# ML estimates for possibly hypothetical materials (not calculations)

Formula	Method	Remark	Result
Si0.6Al0.24Ti0.16O1.88 glass	ML-DFT (r2SCAN)	a learned potential made the glass	predicted bandgap energy with band tails included 3.2 eV
Si0.58Al0.38Ti0.04O1.81 glass	ML-hybrid DFT (HSE06)	a learned potential made the glass	predicted bandgap energy with band tails included 4.8 eV
amorphous Si51Cu25Sr24 oxide	ML-DFT (r2SCAN)	a learned potential made the glass	predicted bandgap energy with band tails included 3.3 eV
Si0.79Ti0.21O2 glass	ML-DFT (r2SCAN)	a learned potential made the glass	predicted bandgap energy with band tails included 3.8 eV
Mg0.47Si0.44Ta0.09OxNy glass (N/(N+O) = 0.17)	ML-hybrid DFT (HSE06)	a learned potential made the glass	predicted bandgap energy with band tails included 4.4 eV
non-crystalline (SiO2)0.964(La2O3)0.036	ML-DFT (r2SCAN)	a learned potential made the glass	predicted bandgap energy with band tails included 4.9 eV
amorphous Sb26Al17Se57	ML-hybrid DFT (HSE06)	a learned potential made the glass	predicted gap without tail states 2.1 eV
As28Ga9Ge33Se30 glass	ML-r2SCAN+D3	a learned potential made the glass	predicted gap without tail states 1.4 eV
amorphous 33.1Ta2O5·19.8Y2O3·34.7SiO2·12.4Al2O3	ML-hybrid DFT (HSE06)	a learned potential made the glass	predicted bandgap energy with band tails included 5.1 eV
GeOxNy glass (N/(N+O) = 0.37)	ML-hybrid DFT (HSE06)	a learned potential made the glass	predicted bandgap energy with band tails included 3.3 eV
Ge53Se14Si16Te17 glass	ML-hybrid DFT (HSE06)	a learned potential made the glass	predicted gap without tail states 1.5 eV
amorphous Si47P35Y18 oxide	ML-DFT (r2SCAN)	a learned potential made the glass	predicted bandgap energy with band tails included 4.8 eV
Si0.74La0.14Sr0.12O1.81 glass	ML-hybrid DFT (HSE06)	a learned potential made the glass	predicted bandgap energy with band tails included 5.7 eV
Ga0.58Mg0.42O1.29 glass	ML-DFT (r2SCAN)	a learned potential made the glass	predicted bandgap energy with band tails included 3.2 eV
As0.5Se0.5 glass	ML-hybrid DFT (HSE06)	a learned potential made the glass	predicted gap without tail states 2.1 eV
Ga13Ge13Se48Si26 glass	ML-hybrid DFT (HSE06)	a learned potential made the glass	predicted gap without tail states 2.1 eV
amorphous Si57Ti38Mg5 oxide	ML-DFT (r2SCAN)	a learned potential made the glass	predicted bandgap energy with band tails included 3.2 eV
amorphous Ge44Si6Se50	ML-r2SCAN+D3	a learned potential made the glass	predicted gap without tail states 1.5 eV
Ga10Ge34Se42Si14 glass	ML-r2SCAN+D3	a learned potential made the glass	predicted gap without tail states 1.5 eV
As51Ga23Ge17S9 glass	ML-r2SCAN+D3	a learned potential made the glass	predicted gap without tail states 1.6 eV
amorphous Si24Ge14Se62	ML-r2SCAN+D3	a learned potential made the glass	predicted gap without tail states 2.1 eV
amorphous As20Sb10Se70	ML-r2SCAN+D3	a learned potential made the glass	predicted gap without tail states 1.4 eV
amorphous Al53Si33Sr14 oxynitride with 16% N	ML-hybrid DFT (HSE06)	a learned potential made the glass	predicted bandgap energy with band tails included 4.4 eV
Sb32Se19Si14Te35 glass	ML-r2SCAN+D3	a learned potential made the glass	predicted gap without tail states 1.3 eV